Approximate values from a learned model for real and hypothetical materials (not first-principles results).

Crystal & Space group & System & Functional & Remark & Result \\
\hline
Sb$_{11}$Se$_{75}$Te$_{14}$ glass & - & - & ML-r2SCAN with HSE06's shift & a learned potential made the glass; this method failed a lab check & estimated Tauc gap 1.02 eV \\
KTa0.75Nb0.25O3/Ba0.5Pb0.5Hf0.75Ti0.25O3 on NdScO3(001) & - & - & an ML model of a dielectric-dependent hybrid with spin–orbit coupling & this method failed a lab check & valence-band edge of KTa$_{0.75}$Nb$_{0.25}$O$_3$ above that of Ba$_{0.5}$Pb$_{0.5}$Hf$_{0.75}$Ti$_{0.25}$O$_3$ -0.67 eV \\
orthorhombic Ho$_4$Sb$_3$Te & Pmmm & - & ML-r²SCAN & - & electron-phonon resistivity at 300 K 20.7 μΩ cm \\
monoclinic Y$_4$GeAsSe$_2$ & P2/m & - & ML-r²SCAN & - & estimated band-gap energy 0.00 eV \\
As$_{25}$S$_{40}$Ta$_8$Te$_{27}$ glass & - & - & ML-r²SCAN & a learned potential made the glass & low-frequency dielectric constant 16.2 \\
Cu(110)/InN(11$\bar{2}$0) & - & - & ML-r2SCAN+rVV10 with HSE06 band edges & this method failed a lab check & electron injection barrier -0.65 eV \\
Ca9Mg6Sc10Ge15 & P1 & (1-11) surface & ML-r²SCAN & - & surface energy per unit area 1.08 J m⁻² \\
tetragonal NbCuAl$_2$ & P4/mmm & - & ML-r²SCAN & - & modulus of rigidity (G) 95 GPa \\
monoclinic KAgY$_2$F$_8$ & P2$_1$/m & - & ML-r²SCAN & - & electron effective mass m* 0.74 m₀ \\
YNbO4 & I41/a & Cl on O's site & ML-HSE & further charges may be stable & (+/0) level relative to the valence band maximum 3.92 eV \\
monoclinic Na$_7$CaTe$_{14}$As$_7$P$_2$ & C2/c & As-on-Te antisite (AsTe) & ML-r2SCAN with HSE06 band edges & further charges may be stable & (+/0) level relative to the valence band maximum 0.22 eV \\
rhombohedral Mg$_6$Ga$_6$GeO$_{17}$ & R$\bar{3}$ & - & ML-r²SCAN & - & isotope-pure κ$_{ph}$ at room temperature, averaged over directions (BTE, r2SCAN) 11.0 W/mK \\
monoclinic Na$_2$Ag$_2$CdBr$_6$ & C2/m & (001) surface & ML-r2SCAN+rVV10 & - & IP 6.37 eV \\
amorphous HfO2 with a crystalline Mo3AgN4 overlayer, interfacial oxygen 4.5 nm⁻² & - & - & ML-r²SCAN & a learned potential made the glass; this method failed a lab check & Φ$_m$,eff 5.10 eV \\
monoclinic Ca$_4$ZrN$_4$ & C2/m & (20$\bar{1}$) surface & ML-r2SCAN+rVV10 & - & IP 2.52 eV \\
Y2Ru2CP2 & C2/m & - & ML-r²SCAN & - & electron-phonon resistivity at 300 K 48 μΩ cm \\
amorphous Ge27Ag47Te26 & - & - & ML-r2SCAN with HSE06's shift & a learned potential made the glass; this method failed a lab check & estimated Tauc gap 0.63 eV \\
Tm(OH)2Br & P21/m & (001) surface, from the bulk band edges & ML-r2SCAN+rVV10 & 4f levels left out & IP 7.20 eV \\
monoclinic SrMg$_4$O$_5$ & C2/m & Sr-on-Mg antisite (SrMg), in the growth that favours it most & ML-r2SCAN with HSE06 band edges & further charges may be stable & defect formation enthalpy with the Fermi energy at midgap 0.93 eV \\
YAlO$_3$(100)–Pb(111) interface & - & - & ML-r2SCAN+rVV10 & this method failed a lab check & reversible work per unit area to separate the interface into two free surfaces 0.59 J m⁻² \\
orthorhombic Gd$_2$MgO$_4$ & Pnma & - & ML-r2SCAN+U & - & E$_{form}$ -3.47 eV/atom \\
body-centered tetragonal In & - & neutral monovacancy (VIn), In-rich & ML-r²SCAN & - & E$_f$ 0.25 eV \\
FeF$_2$(001) on MgS(100) & - & - & ML-r2SCAN+rVV10 with HSE06 band edges & - & valence-band edge of FeF$_2$ above that of MgS 0.21 eV \\
Ti$_{0.87}$Mg$_{0.13}$O$_{1.87}$ glass & - & - & ML-r2SCAN with HSE06's shift & a learned potential made the glass; this method failed a lab check & estimated Tauc gap 4.06 eV \\
Ti$_3$C$_2$Cl$_2$/monolayer PtS$_2$ junction & - & - & ML-r2SCAN+rVV10 & - & W$_{ad}$ (unrelaxed) 0.23 J m⁻² \\
monoclinic Ba$_8$Rh$_2$Pt & C2/m & - & ML-r2SCAN+rVV10 & - & incompressibility 12.6 GPa \\
Os$_3$Hf/ZrO$_2$ interface & - & - & ML-r²SCAN & a learned potential made the glass & W$_{sep}$ (unrelaxed) 3.52 J m⁻² \\
BaHfS9Si3 & P-6c2, No. 188 & Hf–Si exchange defect, charge: 0 & ML-r²SCAN & - & formation energy of a pair of neighbouring anti-site defects 2.06 eV \\
orthorhombic Y$_4$Au$_3$Zn & Pmm2 & (010) surface & ML-r²SCAN & - & surface energy per unit area 1.13 J m⁻² \\
PbTiO$_3$–Ba$_{0.5}$Sr$_{0.5}$Zr$_{0.5}$Ge$_{0.5}$O$_3$ heterointerface, strained to K$_{0.5}$Ag$_{0.5}$NbO$_3$ (001) & - & - & an ML model of a dielectric-dependent hybrid with spin–orbit coupling & this method failed a lab check & valence-band edge of PbTiO$_3$ above that of Ba$_{0.5}$Sr$_{0.5}$Zr$_{0.5}$Ge$_{0.5}$O$_3$ 1.42 eV \\
Au6ZnAl & P-6m2 & (0001) surface & ML-BEEF-vdW, on RPBE's structures & - & H adsorption energy (BEEF-vdW) 0.18 eV \\
AlAs$_{0.4375}$P$_{0.5625}$–Al$_{0.875}$Ga$_{0.125}$As heterointerface, strained to Ge (110) & - & - & ML-HSE06 with spin–orbit coupling & this method failed a lab check & valence-band edge of AlAs$_{0.4375}$P$_{0.5625}$ above that of Al$_{0.875}$Ga$_{0.125}$As -0.27 eV \\